Estimated by a model fitted to DFT

surrogate HSE06 predicts that a nearest-neighbor pair of a Si_Hf substitution and Br in place of one O atom in monoclinic HfO2 in P21/c (remark: shallow levels aren't counted) has a depth of the +1/-1 level below the CBM of 0.87 eV. surrogate r2SCAN gives Mg interstitial carrying total charge +2 in SiC (3C) a kinetic barrier to long-range diffusion of 2.43 eV.